Machine-learning estimates, not calculations

Task: estimate the ML-r2SCAN+rVV10 result for MoSi₂ (110) (I4/mmm) deposited on Si (100) (Fd-3m) (remark: this method failed a lab check: work of separation).
Answer: work of separation 2.32 J m-2

Q: What does ML-r2SCAN+rVV10 give for P4/mmm K2PdCl4(001) on P-421m BaS3(001)?
A: The work of separation is 0.21 J m-2.

Task: estimate the ML-r2SCAN+rVV10 result for Re (0001) on a B-ended VB₂ (0001) substrate (remark: this method has passed no lab check, and failed one on pairs that react).
Answer: work of separation 4.88 J m-2

Task: estimate the ML-r2SCAN+rVV10 result for I41md NbP(101) on Cmcm NiB(111).
Answer: work of separation 2.79 J m-2

Task: estimate the ML-r2SCAN+rVV10 result for PdHg (111) (P4/mmm) deposited on VS₄ (11-1) (C2/c) (remark: this method failed a lab check: work of separation).
Answer: work of separation 0.88 J m-2

Q: What does ML-r2SCAN+rVV10 give for SrTa₂O₆ (001) (Pnma) deposited on Sr₃V₂O₈ (01-12) (R-3m)?
A: The work of separation is 1.06 J m-2.

Task: estimate the ML-r2SCAN+rVV10 result for CoSi (111) (P2₁3) deposited on ZnFe₂O₄ (111) (Fd-3m) (remark: this method failed a lab check: work of separation).
Answer: work of separation 2.54 J m-2

Task: estimate the ML-r2SCAN+rVV10 result for TaB₂ (10-11) (P6/mmm) deposited on InVO₄ (010) (Cmcm) (remark: this method failed a lab check: work of separation).
Answer: work of separation 1.05 J m-2

Q: What does ML-r2SCAN+rVV10 give for CaMg₂Sb₂ (0001) (P-3m1) deposited on KLaTe₂ (0001) (R-3m)?
A: The work of separation is 0.48 J m-2.

Task: estimate the ML-r2SCAN+rVV10 result for P21/m PbTi3O7(101) on F-43m BAs(111)A.
Answer: work of separation 1.11 J m-2

Task: estimate the ML-r2SCAN+rVV10 result for Cu (100) (Fm-3m) deposited on CaZnF₄ (112) (I4₁/a) (remark: this method failed a lab check: work of separation).
Answer: work of separation 0.77 J m-2

Task: estimate the ML-r2SCAN+rVV10 result for PdHg (110) (P4/mmm) deposited on Sb₂S₃ (100) (Pnma) (remark: this method failed a lab check: work of separation).
Answer: work of separation 0.67 J m-2

Q: What does ML-r2SCAN+rVV10 give for LaNi₂ (100) (Fd-3m) deposited on B₆O (01-12) (R-3m) (remark: this method failed a lab check: work of separation)?
A: The work of separation is 3.84 J m-2.

Task: estimate the ML-r2SCAN+rVV10 result for HoMg (110) (Pm-3m) deposited on Mo₂N (100) (I4₁/amd).
Answer: work of separation 2.91 J m-2

Q: What does ML-r2SCAN+rVV10 give for TiTc (100) (Pm-3m) deposited on Ca₂PI (0001) (R-3m) (remark: this method failed a lab check: work of separation)?
A: The work of separation is 0.61 J m-2.

Q: What does ML-r2SCAN+rVV10 give for LaGa₂ (10-12) (P6/mmm) deposited on WC (10-10) (P-6m2)?
A: The work of separation is 2.66 J m-2.